| compound | symmetry | method | hole effective mass along [001] [mₑ] |
|---|---|---|---|
| LiVCrIn2CuO12 | P42nm | ML-r2SCAN+U | 5.7 |
| AlCO4 | P-1 | ML-r2SCAN | 6.3 |
| Fe3Co3S2O16 | P1 | ML-r2SCAN+U | 10.5 |
| Hg2TiO4 | Fddd | ML-r2SCAN+U | 2.37 |
| LiErSeS | R3m | ML-r2SCAN | 0.76 |
| Sr3ZnMn3TiO12 | Pma2 | ML-r2SCAN+U | 2.15 |
| Ba2SrAs2 | P-3m1 | ML-r2SCAN+rVV10 | 0.180 |
| La3Ga6S6O7 | Pm | ML-r2SCAN | 4.6 |